Compound  Symmetry  Method  Estimated bandgap [eV]
Al<sub>2</sub>SbP  R3, no. 146  ML-r²SCAN+rVV10  1.46
Cu<sub>4</sub>CrSe<sub>5</sub>  P4/mmm, no. 123  ML-r²SCAN+rVV10  0.00
Be<sub>6</sub>Cd<sub>6</sub>Bi<sub>14</sub>Mo<sub>2</sub>As<sub>7</sub>P<sub>7</sub>  R3, no. 146  ML-r²SCAN+rVV10  0.00
Mg<sub>9</sub>Be<sub>12</sub>Pd<sub>4</sub>Rh<sub>3</sub>  I4mm, no. 107  ML-r2SCAN  0.00